# Approximate values from a learned model for possibly hypothetical materials (not calculations)

Compound & Functional & Remark & Dielectric constant κ (static) \\
\hline
glassy ZnO-GeO$_{2}$-In$_{2}$O$_{3}$-SnO$_{2}$ (molar ratio 55.4:23.9:8.7:12) & ML-r2SCAN & a learned potential made the glass & 12.8 \\
glassy ZnO-SiO$_{2}$-WO$_{3}$ (molar ratio 57:27:16) & ML-r2SCAN & a learned potential made the glass & 9.6 \\
glassy Al$_{2}$O$_{3}$-SiO$_{2}$-ZnO (molar ratio 36.1:59.9:4.1) & ML-r2SCAN & a learned potential made the glass & 6.16 \\
glassy Se$_{46}$Sb$_{23}$Te$_{21}$Ga$_{10}$ & ML-r2SCAN & a learned potential made the glass & 28.0 \\
amorphous La68Zr18Al14 oxide & ML-r2SCAN & a learned potential made the glass & 23.8 \\
amorphous Y47Pb30Si20La3 oxide & ML-r2SCAN & a learned potential made the glass & 17.1 \\
glassy Si$_{0.82}$Na$_{0.18}$O$_{0.78}$N$_{0.64}$ & ML-r2SCAN & a learned potential made the glass & 6.66 \\
amorphous Zn49Al27Y24 oxynitride with 30% N & ML-r2SCAN & a learned potential made the glass & 14.4 \\
amorphous Sb16W18S44Se22 & ML-r2SCAN & a learned potential made the glass & 14.2 \\
amorphous Zr80Sn20 oxide & ML-r2SCAN & a learned potential made the glass & 21.4 \\
glassy La$_{2}$O$_{3}$-ZrO$_{2}$-Y$_{2}$O$_{3}$-SiO$_{2}$ (molar ratio 34.3:51.7:5.6:8.4) & ML-r2SCAN & a learned potential made the glass & 23.2 \\
amorphous Bi52Ta32Si16 oxide & ML-r2SCAN & a learned potential made the glass & 21.6 \\
glassy B$_{2}$O$_{3}$-Y$_{2}$O$_{3}$-La$_{2}$O$_{3}$ (15 mol% Y$_{2}$O$_{3}$ and 12 mol% La$_{2}$O$_{3}$, balance B$_{2}$O$_{3}$) & ML-r2SCAN & a learned potential made the glass & 8.7 \\
glassy S$_{36}$As$_{34}$Ge$_{20}$Sn$_{10}$ & ML-r2SCAN & a learned potential made the glass & 17.4 \\
glassy SiO$_{2}$-MgO-SrO (molar ratio 71:21:8) & ML-r2SCAN & a learned potential made the glass & 5.79 \\
amorphous P55Ti45 oxide & ML-r2SCAN & a learned potential made the glass & 11.7 \\
glassy HfO$_{2}$-BaO (molar ratio 53:47) & ML-r2SCAN & a learned potential made the glass & 15.6 \\
glassy Ga$_{2}$O$_{3}$-SnO$_{2}$-In$_{2}$O$_{3}$-HfO$_{2}$ (molar ratio 24.5:33.6:15.4:26.6) & ML-r2SCAN & a learned potential made the glass & 14.8 \\
amorphous N49Al29Ba15B7 oxide & ML-r2SCAN & a learned potential made the glass & 7.8 \\
glassy Zr$_{0.83}$Zn$_{0.11}$Sr$_{0.06}$O$_{1.4}$N$_{0.29}$ & ML-r2SCAN & a learned potential made the glass & 24.2 \\
glassy Hf$_{0.56}$Zr$_{0.44}$O$_{1.58}$N$_{0.28}$ & ML-r2SCAN & a learned potential made the glass & 23.4 \\
glassy SiO$_{2}$-La$_{2}$O$_{3}$-Al$_{2}$O$_{3}$-B$_{2}$O$_{3}$ (molar ratio 68.4:15.8:8.6:7.2) & ML-r2SCAN & a learned potential made the glass & 8.7 \\
glassy Te$_{37}$Se$_{23}$Ge$_{20}$Sb$_{20}$ & ML-r2SCAN & a learned potential made the glass & 28.5 \\
amorphous In89Ga6Si5 oxide & ML-r2SCAN & a learned potential made the glass & 15.3 \\
glassy Si$_{0.73}$Ba$_{0.17}$Ca$_{0.1}$O$_{0.68}$N$_{0.7}$ & ML-r2SCAN & a learned potential made the glass & 9.6 \\
glassy GeO$_{2}$-Ga$_{2}$O$_{3}$-Al$_{2}$O$_{3}$ (molar ratio 78.8:17:4.2) & ML-r2SCAN & a learned potential made the glass & 7.7 \\
amorphous Fe55In45 oxide & ML-r2SCAN & a learned potential made the glass & 15.8 \\
glassy Te$_{35}$As$_{28}$In$_{22}$Ge$_{15}$ & ML-r2SCAN & a learned potential made the glass & 24.0 \\
glassy Ti$_{0.74}$Y$_{0.21}$Ba$_{0.05}$O$_{1.71}$N$_{0.09}$ & ML-r2SCAN & a learned potential made the glass & 26.8 \\
amorphous Al71Zr17B12 oxide & ML-r2SCAN & a learned potential made the glass & 10.3 \\
amorphous Zr90Cu10 oxide & ML-r2SCAN & a learned potential made the glass & 23.8 \\
amorphous Hf55La35Sr10 oxide & ML-r2SCAN & a learned potential made the glass & 20.4 \\